Surrogate-model predictions

## 4H-SiC in P6₃mc, pair made of Ge incorporated on the C sublattice and vanadium incorporated on the Si sublattice
estimated DFT-HSE06 results
remark: shallow levels aren't counted
(+/0) CTL above the VBM: 1.3 eV

## monoclinic HfO2, Sn_Hf-Cr_i complex
estimated HSE06 results
remark: shallow levels aren't counted
+4/+3 level, VBM-referenced: 1.12 eV

## α-quartz SiO2, C_O-Fe_i pair
estimated HSE06 results
remark: shallow levels aren't counted
location of ε(+1/0) above the valence band edge: 3.69 eV

## orthorhombic Si2N2O, nearest-neighbour configuration of Ta substituting for Si and a single Ga atom replacing O
surrogate HSE06 results
remark: shallow levels aren't counted
position of the +3/+2 level above the VBM: 0.52 eV

## silicon, interstitial chromium beside an extra, interstitial carbon atom
ML-HSE06 results
remark: shallow levels aren't counted
E(+1/0) − E_VBM: 0.25 eV

## GaSb-I, complex of Re substituting for Ga and a Li_i interstitial
ML-HSE06 results
remark: shallow levels aren't counted
transition level above valence band (+2/+1): 0.02 eV

## cassiterite (SnO2), single C atom replacing O as a nearest neighbour of substitutional Zr on the Sn site
ML-predicted HSE06 results
remark: shallow levels aren't counted
transition level above valence band (+4/+2): 1.56 eV

## β-Ga2O3 in C2/m, Be_Ga-Mn_Ga pair
ML-estimated HSE06 results
remark: shallow levels aren't counted
+1/0 thermodynamic level (from VBM): 1.13 eV

## CuAu-I ordered InGaAs2, Sr_Ga substitutional defect paired with an interstitial C atom at nearest-neighbour distance, an ordered alloy
ML-HSE06 results
remark: shallow levels aren't counted
+1/-1 thermodynamic level (from VBM): 0.58 eV

## bixbyite Y2O3, Te occupying one O site adjacent to Si substituting for Y
ML-predicted HSE06 results
remark: shallow levels aren't counted
thermodynamic charge transition level (+1/-1) from the valence band: 4.65 eV

## monoclinic ZrO2, Sn at a site normally held by Zr and a single Be atom replacing Zr side by side
surrogate HSE06 results
remark: shallow levels aren't counted
thermodynamic charge transition level (+1/0) from the valence band: 0.78 eV

## cuprite Cu2O, Zr on Cu's site next to a vacancy of O
ML-estimated HSE06 results
remark: shallow levels aren't counted
location of ε(0/-1) above the valence band edge: 1.86 eV

## beta-Si3N4 in P63/m, nearest-neighbour pair of Al at a site normally held by Si and a single Sc atom replacing Si
surrogate HSE06 results
remark: shallow levels aren't counted
ε(0/-1) − E_V: 0.66 eV

## alpha-Al2O3, Fe in place of one Al atom next to a N_i interstitial
ML-predicted HSE06 results
remark: shallow levels aren't counted
thermodynamic -2/-3 level above the valence band: 8.01 eV

## HfZrO4 in Pc, nearest-neighbor pair of La on the Zr site and Ca substituting for Zr, an ordered alloy
estimated HSE06 results
remark: shallow levels aren't counted
-1/-3 ionization level above the VBM: 1.47 eV

## wurtzite BeO in P63mc, P-on-O substitution directly beside F on the O sublattice
ML-predicted HSE06 results
remark: shallow levels aren't counted
thermodynamic -2/-4 level above the valence band: 9.4 eV

## zinc-blende GaAs, Si on Ga's site next to interstitial Mn
estimated HSE06 results
remark: shallow levels aren't counted
transition level above valence band (+1/0): 1.27 eV

## wurtzite AlN, substitutional Sr on the Al sublattice beside Mg replacing an Al atom
surrogate HSE06 results
remark: shallow levels aren't counted
thermodynamic charge transition level (0/-1) from the valence band: 1.18 eV

## cubic diamond (C), vacancy of C next to interstitial Na
ML-estimated HSE06 results
remark: shallow levels aren't counted
transition level above valence band (-1/-2): 5.25 eV

## SiGe, ordered as zinc blende (the real alloy is random), N on Si's site next to interstitial O
estimated HSE06 results
remark: shallow levels aren't counted
ε(0/-1) above the valence band maximum: 0.63 eV

## zinc-blende AlAs, interstitial Cr and substitutional W on the Al site on neighbouring sites
surrogate HSE06 results
remark: shallow levels aren't counted
ε(+3/+2) referenced to the valence band edge: 0.23 eV

## zinc-blende GaP, complex of substitutional B on the Ga sublattice and substitutional N on the P sublattice
ML-estimated HSE06 results
remark: shallow levels aren't counted
location of ε(0/-2) above the valence band edge: 2.14 eV

## BN in F-43m, nearest-neighbour pair of an interstitial H atom and one Zn atom in place of a host B atom
ML-estimated HSE06 results
remark: shallow levels aren't counted
thermodynamic 0/-2 level above the valence band: 5 eV

## wurtzite GaN, As on N's site next to interstitial F
surrogate HSE06 results
remark: shallow levels aren't counted
+2/+1 level, VBM-referenced: 0.61 eV